Sn2As in P-3m1, (11-20) surface by ML-r2SCAN+rVV10 -> work function 4.3 eV
tetragonal MnAg3 (112) in I4/mmm, tetragonal by ML-DFT-r2SCAN -> work function 4.3 eV
orthorhombic Mg2AuGa3 (111) in Pmm2, orthorhombic by ML-DFT-r2SCAN -> work function 4.0 eV
Zr3Ag4Mg2 in Cccm, (001) surface by ML-r2SCAN+rVV10 -> work function 3.9 eV
Sc8C2N3 in C2/m, (11-1) surface by ML-DFT-r2SCAN -> work function 3.1 eV
Ca2SnSbO6 in R-3, (10-11) surface by ML-DFT-r2SCAN -> work function 3.6 eV
verbeekite (palladium diselenide), (100) surface plane by ML-DFT-r2SCAN -> work function 5.5 eV
orthorhombic Nb4VFe2Ru (010) in Cmmm, orthorhombic by ML-DFT-r2SCAN -> work function 4.4 eV